Estimates, from a fitted model

Columns: ML-estimated bulk modulus [gigapascals]; ML-estimated formation enthalpy [eV/atom]; ML-estimated thermal conductivity [W/(m K)]; ML-estimated Debye temperature [K]; ML-estimated fusion temperature [kelvin]
LiCaF₃ = 75 -3.82 3.76 550 1180
Ca₃Zn₂Ni₃Ge₆O₂₀ = 110 -2.12 2.59 420 1661
NbVO4 = 180 -2.78 3.41 540 2028
Lu₀.₁₆Tb₀.₈₄VO₄ = 130 -3.18 7.0 420 2026
CaSi1.8V0.2Pd2 = 120 -0.77 19.5 310 1513
YbEuZn3O6 = 130 -2.60 4.75 380 1966
MoSi = 220 -0.42 24.8 600 2253
Al₅Br₉ = 10 -1.18 1.93 130 497
KSc₀.₀₁Al₀.₉₉As₂S₇ [P1̄, triclinic] = 17 -0.60 1.18 220 745
ZnN₂O₆ = 27 -0.63 1.96 280 555
Sm₂GaCl₃O₃ = 79 -2.99 2.47 320 1434
Ba₀.₉₉₈₈Pd₀.₀₀₁₂CO₃ = 49 -2.54 2.26 310 1386
Sr₀.₄₂Pd₄Sb₉.₂Sn₂.₈ = 75 -0.36 8.3 210 887
Al3TlCu5O8 = 130 -1.89 2.75 420 1527
BrO₂PbY [I4/mmm, tetragonal] = 53 -2.48 1.57 220 1510
Ni₂Mo₃C₀.₇N₀.₃ = 330 -0.15 12.5 500 1813
Ba₂CuIrS₆ = 58 -1.15 1.12 230 1326
Zn₁.₃₄₄Cd₀.₅₇₆O₀.₇₈Cl₀.₃ [Pn3̄m, cubic] = 68 -0.93 2.06 240 1028
Ge0.5Sn0.5S = 40 -0.46 1.09 240 919
Y₄MnPb₃O₁₄ = 170 -2.50 1.86 400 1722
CrBaS₄ = 33 -1.20 1.49 220 1215
Nb₅Al₃ = 170 -0.30 15.1 420 2058
MgCl₀.₃Br₀.₇F = 41 -2.87 3.21 320 1121
BiCr₃(GaO₃)₄ = 200 -2.13 2.83 530 1764
BaAlH₃O₄ = 52 -2.24 1.67 380 1017
Hg₃P₂ = 39 0.01 2.88 140 666
Ga₀.₀₁SeSn₀.₉₉ = 33 -0.44 1.57 190 1048
K₃LaSF₄ = 37 -3.15 1.54 300 1280
Ni₂Mn₁₁ = 100 -0.08 12.9 410 1381
BaNiAsF = 64 -1.96 3.52 260 1374
Nb₂InB = 170 -0.44 37.0 400 1969
MoN₂ = 330 -0.25 56 740 1893